Q: What does ML-r2SCAN give for the Zr impurity in Al at T = 700 K?
A: The ΔG_seg at grain boundaries is -0.43 eV.